Estimates, from a fitted model

For each compound: ML-estimated electron work function [eV]; ML-estimated highest Γ-point phonon frequency [wavenumbers]; ML-estimated volume per atom [Å³]; ML-estimated Young's modulus [gigapascals]
Al0.97Ga0.03N = 5.06 766 10.46 320
Ge$_{10}$Mg$_{11}$ = 3.99 273 20.4 79
AsCuS$_2$ = 4.99 374 19.07 74
InMgSe$_4$Y (I-4) = 4.89 275 26.8 49
CdHf = 4.19 147 21.0 120
Bi$_{1.75}$Sb$_{0.25}$Te$_{2.45}$Se$_{0.55}$ = 5.10 147 32.5 50
TlBi$_{0.3}$Sb$_{0.7}$Te$_2$ = 4.77 118 33.0 50
S$_6$Sr = 4.87 498 24.7 29
La$_{0.1}$Sr$_{0.9}$MnO$_3$ = 5.08 657 11.75 190
Au$_{31}$V$_{17}$ = 4.69 205 15.93 130
Ca$_{0.8}$La$_{0.2}$B$_6$ = 2.63 1250 10.20 260
OsSb$_2$Y$_6$ = 3.06 188 26.9 90
Nd0.92Ca0.08 (P63/mmc) = 3.18 131 34.6 39
AlBa$_2$CaN$_3$ = 2.39 702 18.74 90
MoOs = 5.00 171 14.66 380
Ge$_3$Mg$_2$Se$_5$ = 5.01 256 22.5 71
Y$_3$H$_4$CdC$_3$SCl (Pbcn) = 4.21 2439 14.79 66
Eu$_{1.7}$Tm$_{0.3}$O$_3$ (Im-3m) = 3.75 593 15.29 150
Ag$_3$S$_{13}$VY$_6$ = 4.67 393 21.6 72
La$_3$O$_7$Re = 3.79 748 14.59 150
Si3Ru5 = 4.72 453 13.05 280
MgFe10Bi6Sb2O30 = 5.14 754 12.56 130
Ta$_{0.85}$Nb$_{0.15}$C$_{0.93}$ = 4.02 645 11.03 507
MnW$_{0.3}$Mo$_{0.7}$O$_4$ = 4.94 916 13.09 90